# Neural-network predictions for real and hypothetical materials (not first-principles results)

[ML-r2SCAN+rVV10] BaIn2Te2S2 in Cccm (remark: without LO-TO splitting): maximum zone-center phonon frequency (no LO-TO splitting) = 320 1/cm
[an ML model of a dielectric-dependent hybrid + spin-orbit coupling] Ca0.5Pb0.5TiO3/LaScO3 interface grown on YInO3(001) (remark: this method failed a lab check): conduction band offset E_c(second layer) − E_c(first layer) = 2.58 eV
[ML-r²SCAN] Mg2Au3Al2 in C2/m, (100) facet: r²SCAN adsorption energy of H = -0.09 eV
[ML-r²SCAN] La3GaBiPd4Au2 in I4/mmm: incompressibility = 88 GPa
[ML-r²SCAN] Co2VFe in Fm-3m, neutral point defect Va_Co, Co-rich: E_f = 1.76 eV
[ML-r²SCAN] MgY3 in P63/mmc: E_form = 0.01 eV/atom
[ML-r²SCAN] PtZr4S8 in P-3m1: estimated band-gap energy = 0.00 eV
[ML-r2SCAN with HSE06's shift] amorphous (HfO2)0.48(SiO2)0.33(SrO)0.19 (remark: a learned potential made the glass; this method failed a lab check): estimated Tauc bandgap E_g = 5.88 eV
[ML-HSE06 + spin-orbit coupling] Si0.0625Ge0.9375/Si0.59375Ge0.40625 on GaAs(001) (remark: this method failed a lab check): conduction band offset E_c(second layer) − E_c(first layer) = -0.38 eV
[ML-r2SCAN+rVV10] amorphous (SiO2)0.582(Na2O)0.284(Al2O3)0.135 (remark: a learned potential made the glass): ρ = 2.42 g/cm³
[ML-r2SCAN+rVV10 with HSE06 band edges] 413 MAX phase AlTi4N3(0001)/orthorhombic ZnSiN2(100) (remark: this method failed a lab check): E_c − E_F at the interface = 1.86 eV
[ML-r²SCAN] HfP2O7 in P21/c: electron effective mass m* = 1.62 m0
[ML-r²SCAN] a-ZrO2 with a RuIr overlayer (remark: a learned potential made the glass; this method failed a lab check): metal gate effective work function = 4.63 eV
[ML-r2SCAN+rVV10] amorphous Ge13P16Se37S34 (at.%) (remark: a learned potential made the glass): formation energy E_f = -0.11 eV/atom
[ML-r²SCAN] UTi3P4S4 in C2/m: E_form = -1.23 eV/atom
[ML-r2SCAN+rVV10] hexagonal Pt2B(0001) covered by tetragonal CuAu(001) (remark: this method failed a lab check): interfacial work of separation = 3.87 J/m2